Surrogate-model predictions

{"formula": "HfO2", "sg": "Pca21", "case": "Ag on Hf's site next to Be on Hf's site", "xc": "ML-HSE06", "binding energy (positive if they attract) (Ag_Hf(-3) + Be_Hf(-2) → Ag_Hf–Be_Hf(-5)) [eV]": -0.44}
{"formula": "4H-SiC", "sg": "P63mc", "case": "Be–Sc defect pair (BeSi–ScC)", "xc": "ML-HSE06", "binding energy (positive if they attract) (Be_Si(-1) + Sc_C(+2) → Be_Si–Sc_C(+1)) [eV]": 3.41}